Surrogate-model predictions

Compound; Method; Remark; Result
I4/mcm Ta2Ni(101) on Fm-3m Al(100); ML-predicted r2SCAN+rVV10; -; work of interfacial separation 4.26 J m⁻²
R-3m PtCoO2(01-12) on P-421m BaS3(101); ML-predicted r2SCAN+rVV10; this method failed a lab check: work of separation; work of interfacial separation 0.89 J m⁻²
Pd(001)/rock salt-structured SrO(110) interface; ML-predicted r2SCAN+rVV10; this method failed a lab check: a work of adhesion's change between two substrates; work of separation (WoS) 1.57 J m⁻²
orthorhombic TiSi(001)/bcc Cs(110) stack; ML-predicted r2SCAN+rVV10; -; work of interfacial separation 0.76 J m⁻²